Machine-learning estimates, not calculations

Calculations on Cu3PSe4(010) [Pmn2_1] on Cu2MgSiSe4(010) [Pmn2_1] with ML-estimated r2SCAN+rVV10 yield a work of separation of 0.69 J/m². Calculations on Co2MnSn(100) [Fm-3m] on Cu2ZnGeTe4(001) [I-4] with ML-estimated r2SCAN+rVV10 (remark: this method failed a lab check: work of separation) yield a work of separation of 2.45 J/m². Calculations on MgAu(100) [Pm-3m] on TiIr3(100) [Pm-3m] with ML-estimated r2SCAN+rVV10 yield a work of separation of 3.52 J/m². With ML-estimated r2SCAN+rVV10, we obtain for a Ti(0001)/zircon-structured ZrSiO4(100) stack (remark: this method failed a lab check: a work of adhesion's change between two substrates) a work of separation of 2.11 J/m². With ML-estimated r2SCAN+rVV10, we obtain for FeCo(110) [Pm-3m] on CaSnO3(01-12) [R-3] (remark: this method failed a lab check: work of separation) a work of separation of 1.72 J/m². Calculations on LaRu2(110) [Fd-3m] on Zr5Si3(10-10) [P6_3/mcm] with ML-estimated r2SCAN+rVV10 yield a work of separation of 4.74 J/m². Calculations on R-3m Sb(0001) on P-6m2 TaN(10-11) with ML-estimated r2SCAN+rVV10 yield a work of separation of 2.63 J/m². With ML-estimated r2SCAN+rVV10, we obtain for a Ni(001)/anti-anatase-structured Mo2N(101) stack (remark: this method has passed no lab check, and failed one on pairs that react) a work of separation of 4.05 J/m². With ML-estimated r2SCAN+rVV10, we obtain for Nb5Si3(100) [I4/mcm] on YZn(100) [Pm-3m] a work of separation of 3.21 J/m². Calculations on CaGa4O7(20-1) [C2/c] on BiF3(100) [Pnma] with ML-estimated r2SCAN+rVV10 yield a work of separation of 1.5 J/m². Calculations on Pd2Si(11-21) [P-62m] on ZrSi(001) [Cmcm] with ML-estimated r2SCAN+rVV10 yield a work of separation of 3.21 J/m². Calculations on Pnnm Pd2B(110) on P6/mmm YSi2(11-20) with ML-estimated r2SCAN+rVV10 yield a work of separation of 2.45 J/m². Calculations on Cs(100) [Im-3m] on PtGeSe(010) [Pca2_1] with ML-estimated r2SCAN+rVV10 (remark: this method failed a lab check: work of separation) yield a work of separation of 1.34 J/m². Calculations on P63/mmc Hf3Al3C5(0001) on Pm-3m RuAl(110) with ML-estimated r2SCAN+rVV10 yield a work of separation of 3.62 J/m². With ML-estimated r2SCAN+rVV10, we obtain for WTe2(001) [Pmn2_1] on NdZn(110) [Pm-3m] a work of separation of 1.19 J/m². With ML-estimated r2SCAN+rVV10, we obtain for P63/mmc ScTe(10-10) on R-3m RbErS2(0001) (remark: this method failed a lab check: work of separation) a work of separation of 0.3 J/m². With ML-estimated r2SCAN+rVV10, we obtain for YSi(010) [Cmcm] on ScAl3(111) [Pm-3m] a work of separation of 1.81 J/m². Calculations on Al(100) [Fm-3m] on TmIn3(100) [Pm-3m] with ML-estimated r2SCAN+rVV10 yield a work of separation of 1.8 J/m². Calculations on NiAs(10-11) [P6_3/mmc] on CoGe(100) [C2/m] with ML-estimated r2SCAN+rVV10 yield a work of separation of 2.38 J/m². With ML-estimated r2SCAN+rVV10, we obtain for Pm-3m YbPd(110) on P42/mnm IrO2(110) a work of separation of 2.93 J/m². With ML-estimated r2SCAN+rVV10, we obtain for RbTbS2(10-14) [R-3m] on Sr3BiN(110) [Pm-3m] a work of separation of 0.73 J/m². Calculations on In(001) [I4/mmm] on CaCd2Sb2(0001) [P-3m1] with ML-estimated r2SCAN+rVV10 (remark: this method failed a lab check: work of separation) yield a work of separation of 0.74 J/m². Calculations on P6222 TaGe2(0001) on P4/mbm Ta3B2(110) with ML-estimated r2SCAN+rVV10 yield a work of separation of 4.47 J/m². With ML-estimated r2SCAN+rVV10, we obtain for Ta(110) [Im-3m] on Fe(100) [Im-3m] a work of separation of 5.07 J/m².